Formula, Symmetry, Method, Result
Cu5GePt2, "Pbam, No. 55", ML-r2SCAN meta-GGA, plasma frequency 4.98 eV
Cu4Pt3Rh2Ru6, "Immm, No. 71", ML-r2SCAN meta-GGA, plasma frequency 4.49 eV
Ce2GeInY, "C2, No. 5", ML-r2SCAN meta-GGA, plasma frequency 1.27 eV
MnNi2Rh3, "P-3m1, No. 164", ML-r2SCAN meta-GGA, plasma frequency 4.50 eV
Nd12Re5Ta15, "P212121, No. 19", ML-r2SCAN meta-GGA, plasma frequency 1.58 eV
AlMn3Ta2, "P63/mmc, No. 194", ML-r2SCAN meta-GGA, plasma frequency 1.71 eV
Mg3Sr8Be3, C2/m, ML-r2SCAN meta-GGA, plasma frequency 2.21 eV
As2CoFeMn2, "Pmc21, No. 26", ML-r2SCAN meta-GGA, plasma frequency 1.76 eV
InNdNiSbSr, "Cmmm, No. 65", ML-r2SCAN meta-GGA, plasma frequency 2.68 eV
Ca2Ni3, Amm2, ML-r2SCAN meta-GGA, plasma frequency 2.91 eV
AuCuIn2MoZn2, "P4mm, No. 99", ML-r2SCAN meta-GGA, plasma frequency 4.80 eV
Ge6ScV6, "P6/mmm, No. 191", ML-r2SCAN meta-GGA, unscreened plasma frequency ωp from the r²SCAN functional 2.34 eV
Zn6BBi2, C2/m, ML-r2SCAN meta-GGA, plasma frequency 5.23 eV
C2CuSnTi4, "P-6m2, No. 187", ML-r2SCAN meta-GGA, plasma frequency 3.33 eV
LaPd5Zr2, "P3m1, No. 156", ML-r2SCAN meta-GGA, plasma frequency 3.01 eV
Al10Ca7MgSn6Sr2, "P21/c, No. 14", ML-r2SCAN meta-GGA, plasma frequency 2.05 eV
ordered W0.5Mo0.5Rh3, "P-6m2, No. 187", ML-r2SCAN meta-GGA, plasma frequency 4.89 eV
FeMgAl, P63/mmc, ML-r2SCAN meta-GGA, plasma frequency 3.13 eV
Ag4La14Pt7Sb15, "Pbca, No. 61", ML-r²SCAN+rVV10, plasma frequency 1.60 eV
Au4PaPb3PdTe6, "F-43m, No. 216", ML-r2SCAN meta-GGA, plasma frequency 1.64 eV
Ga8Ni10Pd6Tm3, "P21/c, No. 14", ML-r2SCAN meta-GGA, plasma frequency 2.80 eV
ordered NiHg0.5Cd0.5, "F-43m, No. 216", ML-r2SCAN meta-GGA, plasma frequency 5.86 eV
Mn5Ta6W, "Cmmm, No. 65", ML-r2SCAN meta-GGA, plasma frequency 4.59 eV
CoFe14Ir, "Cmmm, No. 65", ML-r2SCAN meta-GGA, plasma frequency 5.12 eV
Ca6RhPt, R-3, ML-r2SCAN meta-GGA, plasma frequency 2.75 eV
Cr3NiO24P6, "P1, No. 1", ML-r²SCAN+U, plasma frequency 0.39 eV
AuIn31Sb32, "P-43m, No. 215", ML-r²SCAN+rVV10, plasma frequency 1.26 eV
AgLa3Mg4, "P4/mmm, No. 123", ML-r2SCAN meta-GGA, plasma frequency 2.95 eV
Al9Mn3Sc2, "I-42d, No. 122", ML-r2SCAN meta-GGA, plasma frequency 1.87 eV
GeMoN9Ru2Sc7Sr, "P63/mmc, No. 194", ML-r2SCAN meta-GGA, plasma frequency 2.46 eV
Mg2IrSn, P63/mmc, ML-r2SCAN meta-GGA, plasma frequency 4.90 eV
As4Ca2Ni3Ru, "P-4m2, No. 115", ML-r2SCAN meta-GGA, plasma frequency 3.38 eV